All values below are estimates from a machine-learned model of what the named method would give, not calculations or measurements. Some random noise has been added.

The table lists the ML-predicted r2SCAN relaxed separation energy per unit area for Ir(001) on ZrO2(-111) (baddeleyite structure) with 1.0e15 atoms/cm² of H trapped beneath the film (remark: not checked against measurements) as 0.30 J/m2.
At the ML-predicted r2SCAN level, the work of separation (relaxed separated slabs minus the joined interface, per unit area, with the impurity on its preferred side) for Bi(0001) in contact with molybdenum disilicide-type MoSi2(110) across an interface containing 9.7e14 Zr atoms per square centimetre (remark: not checked against measurements) is about 2.2 J/m².
In the ML-predicted r2SCAN+rVV10 description of an interface holding B at a coverage of 0.22 ML between NiAl(110) and MnP-type NiSi(111) (remark: this method has passed no lab check, and failed one on pairs that react), the work of separation is 3.3 J/m².
Going by ML-predicted r2SCAN, the interfacial work of separation (both surfaces relaxed, impurity retained by the one that binds it more strongly) for Al3Sc(111) on CrB-type NbB(010) with a sheet density of 1.1e15 B atoms per cm² where the two meet (remark: not checked against measurements) should be about 3.8 J/m2.
The ML-predicted r2SCAN+rVV10 result for the relaxed work of separation (cost per unit area of detaching the film, with the impurity on the more favourable face) of In(101) on TiSi(210) (FeB structure) with Cr at a coverage of 0.40 ML trapped beneath the film (remark: this method has passed no lab check, and failed one on pairs that react) is about 2.10 J/m2.
